Values estimated by a neural network:

[ML-r2SCAN] monoclinic Ca2Pd3Al2 [C2/m]: width of hyperbolic range = 0.000 eV
[ML-r2SCAN] Sr4MnGa8Co2Rh [P-6m2]: width of hyperbolic range = 0.000 eV
[ML-r2SCAN] tetragonal Y2Rh5GaB2 [P4/mbm]: width of hyperbolic range = 0.000 eV
[ML-r2SCAN] tetragonal Sc4FeRu [P4/mmm]: width of hyperbolic range = 0.000 eV
[ML-r2SCAN] Zr2SbS [R3m]: width of hyperbolic range = 0.000 eV
[ML-r2SCAN] monoclinic Ba2Ir6ZnAs [C2/m]: width of hyperbolic range = 0.000 eV
[ML-r2SCAN] orthorhombic Y14Zn28Ga7SnGe22 [Immm]: width of hyperbolic range = 0.000 eV
[ML-r2SCAN+rVV10] tetragonal SrAgTe2S4 [I-42m]: width of hyperbolic range = 0.001 eV
[ML-r2SCAN] hexagonal Sr3Mg3Ag2Au [P-62m]: width of hyperbolic range = 0.000 eV
[ML-r2SCAN] tetragonal BaNi8P4 [I4/m]: width of hyperbolic range = 0.000 eV
[ML-r2SCAN] La2Ni4Ge3As [P4mm]: width of hyperbolic range = 0.000 eV
[ML-r2SCAN] CrNi2Rh3 [Cmmm]: width of hyperbolic range = 0.000 eV
[ML-r2SCAN] V3Ir2Se [P4/mmm]: width of hyperbolic range = 0.000 eV
[ML-r2SCAN] tetragonal Hf2CuSi2 [P4/mbm]: width of hyperbolic range = 0.000 eV
[ML-r2SCAN] IrZrAu [P1]: width of hyperbolic range = 0.000 eV
[ML-r2SCAN] orthorhombic Ti2Si [Pnma]: width of hyperbolic range = 0.000 eV
[ML-r2SCAN] tetragonal TiVMo4 [P4/mmm]: width of hyperbolic range = 0.000 eV
[ML-r2SCAN] rhombohedral ErSc5Ta6Sn5SbAu2 [R-3m]: width of hyperbolic range = 0.000 eV
[ML-r2SCAN] Mg5Ru6Au [Immm]: width of hyperbolic range = 0.000 eV
[ML-r2SCAN+rVV10] trigonal Y2IrSe [P-3m1]: width of hyperbolic range = 0.000 eV
[ML-r2SCAN] tetragonal Sr2Eu3Co3Ni4As6 [I-4m2]: width of hyperbolic range = 0.000 eV
[ML-r2SCAN] orthorhombic Zn9Ga3Ni5Pt2 [Amm2]: width of hyperbolic range = 0.000 eV
[ML-r2SCAN] monoclinic Mg2Pd2Ga3 [C2/m]: width of hyperbolic range = 0.000 eV
[ML-r2SCAN] Ca9Zn2Ga3Ag4 [P4/m]: width of hyperbolic range = 0.000 eV